Estimated by a model fitted to DFT

We ran estimated r2SCAN meta-GGA on vanadium migration by the interstitial mechanism in ZnS (space group F-43m) (zinc-blende, charge +2) and found that its migration barrier is 1.23 eV. When interstitial Cl directly beside the Br_N substitutional defect in wurtzite AlN (space group P63mc) is calculated with ML-estimated HSE06 (remark: shallow levels aren't counted), the +1/-1 level relative to the VBM is 4.84 eV. We ran estimated HSE06 on Ga on Zn's site next to Nb on In's site in InGaZnO4 (space group P2/m) (an ordered alloy) and found that its binding energy for Ga_Zn(+1) + Nb_In(+2) → Ga_Zn–Nb_In(+3) is -0.56 eV. We ran surrogate HSE06 on Ag on Ge's site next to interstitial Co in alpha-quartz GeO2 (space group P3121) (remark: shallow levels aren't counted) and found that its ε(+2/+1) measured down from the conduction band edge is 5.11 eV. When the Li_i defect as a nearest neighbour of one Mo atom in place of a host Ti atom in rutile TiO2 (space group P42/mnm) is calculated with estimated HSE06 (remark: shallow levels aren't counted), the position of the +2/+1 level above the VBM is 2.79 eV. When substitutional Mo on the Sr sublattice beside La substituting for Sr in antiferrodistortive SrTiO3 is calculated with ML-HSE06, the equilibrium binding energy at mid-gap is -0.06 eV. We ran ML-HSE06 on a nearest-neighbor pair of Te on the As site and substitutional Ag on the Al sublattice in zinc-blende AlAs (space group F-43m) (remark: shallow levels aren't counted) and found that its +1/0 level below the conduction band minimum is 1.89 eV. When a complex of substitutional In on the Zn sublattice and a Li_i interstitial in zincite (ZnO) is calculated with ML-predicted HSE06, the binding energy (Fermi level at mid-gap) is -0.49 eV. When a single O atom replacing S and substitutional Se on the S site on neighbouring sites in 2H-MoS2 is calculated with surrogate HSE06, the binding energy (positive if they attract) (between neutral defects) is 0.01 eV. We ran surrogate HSE06 on the nearest-neighbour pair of As at a site normally held by Si and interstitial K in 4H-SiC (remark: shallow levels aren't counted) and found that its E(+2/0) − E_VBM is 2.79 eV. When the nearest-neighbour configuration of interstitial K and Sn substituting for Hf in monoclinic HfO2 (space group P21/c) is calculated with ML-estimated HSE06, the binding energy with pair and constituents neutral is 1.27 eV. When a nearest-neighbor pair of an O atom at an interstitial site and a Fe interstitial in monoclinic ZrO2 is calculated with ML-predicted HSE06 (remark: shallow levels aren't counted), the 0/-1 ionization level above the VBM is 2.95 eV. When La replacing a B atom next to S at a N site in h-BN (space group P63/mmc) is calculated with surrogate HSE06 (remark: shallow levels aren't counted), the 0/-1 charge-state transition energy above the VBM is 4.81 eV. When the first-neighbour pair formed by substitutional C on the Sn site and a single F atom replacing O in rutile SnO2 (space group P42/mnm) is calculated with estimated HSE06, the complex binding energy for total charge +1 is 1.04 eV. When sulfur migration by the vacancy mechanism in Si2N2O (space group Cmc21) (orthorhombic, on N's site, paired with a vacancy of N, charge 0) is calculated with ML-predicted r2SCAN, the migration barrier is 4.68 eV. When interstitial carbon next to a sodium atom at an interstitial site in monoclinic Ga2O3 is calculated with ML-predicted HSE06, the binding energy in the neutral charge state is 0.37 eV.